Predictions of a model fitted to DFT for real and hypothetical materials (not first-principles results).

Formula; Space group; Method; Estimated absorption onset energy minus bandgap [eV]
barium calcium sulfide BaCaS2; #8; ML-r²SCAN+rVV10 shifted to the HSE06 gap; 0.387
PuBrCl6; #15; ML-r²SCAN+rVV10 shifted to the HSE06 gap; 0.101
C10H10Mo2O2S; #9; ML-r²SCAN+rVV10 shifted to the HSE06 gap; 0.030
CsTaBS6; P21/c; ML-r²SCAN+rVV10 shifted to the HSE06 gap; 0.098